We used a machine-learned model to estimate what the named method would give for every value below; these are not calculations or measurements. Some random noise has been added.

Property: work of separation; system: the Au(001)/scheelite-type HfGeO4(001) junction incorporating a sheet density of 8.5e14 C atoms per cm² (remark: this method failed a lab check: a work of adhesion's change between two substrates); estimated r2SCAN+rVV10 value: 0.7 J/m².
Method: estimated HSE06; property: interstitial-to-cluster binding energy; structure: a single P3V defect in Ge (Fd-3m) after capturing a single Fe interstitial (remark: all defects neutral); value: 3.9 eV.
Estimated r2SCAN predicts the segregation energy per atom (most stable interface position minus a position inside the semiconductor) for an interstitial Pt atom at the Si(001) face beneath a layer of Re (hcp) (remark: an idealized interface) to be about -3.25 eV.
Estimated r2SCAN relaxed adhesion energy (work per area to split the interface, minimized over which surface keeps the impurity) for the Ta(110)/Ti-ended Mn5Si3-type Ti5Si3(0001) boundary decorated with 9.8e14 atoms/cm² of N (remark: not checked against measurements): about 3.06 J/m².
In the estimated HSE06 description of a defect pair in monolayer MoSe2 with a single H adatom next to the Br-on-Se substitution, the association energy (energy released on pairing, with all species neutral) is 0.71 eV.
Using estimated r2SCAN, we find that the energy of segregation (dopant at the optimal interface site minus dopant in the semiconductor) for the Ag interstitial at the interface of Mo on Ge(001) (remark: an idealized interface) is about -2.24 eV.
The table lists the estimated HSE06 overall binding energy for the vacancy-centred SeAl2V cluster in silicon (remark: all defects neutral) as 5.1 eV.
This section concerns one Pt atom in place of a host Mo atom and Fe substituting for Mo side by side in monolayer MoSe2, whose pair dissociation energy (energy needed to split the neutral pair into isolated neutral defects) in estimated HSE06 is about 1.1 eV.
Estimated r2SCAN segregation energy (energy change on moving the dopant from inside the semiconductor to its most stable interface site) for an interface between V3Si and Si(110) containing the S_i defect (remark: an idealized interface): about -1.6 eV.
As for MnP-type PtSi(111) coated with TiN(001), with S at 3.8 atoms per nm² at the boundary (remark: this method has passed no lab check, and failed one on pairs that react), the relaxed work of separation (cost per unit area of detaching the film, with the impurity on the more favourable face) with estimated r2SCAN+rVV10 comes out at about 0.9 J/m².
Turning to the Ir(111)/anti-CdI2-type Ta2C(0001) interface after the addition of B at a dose of 1.2e15 cm^-2 (remark: this method has passed no lab check, and failed one on pairs that react), the estimated r2SCAN+rVV10 separation energy per unit area (after relaxation, impurity kept on the side that minimizes the energy) amounts to about 5.4 J/m².
Estimated HSE06 puts the cumulative binding energy for a vacancy decorated with three Bi and one Sn on adjacent substitutional sites in Si (Fd-3m) (remark: all defects neutral) at 6.0 eV.
For a vacancy on the P sublattice and the Cr_i defect on neighbouring sites in InP (remark: all defects neutral), we find the estimated HSE06 defect-defect binding energy to be 1.9 eV.
Our estimated r2SCAN estimate of the interfacial segregation energy for one Be atom in place of a host Si atom sitting between the TaGe2 (CrSi2 type) film and the Si(001) surface (remark: an idealized interface) is -2.0 eV.
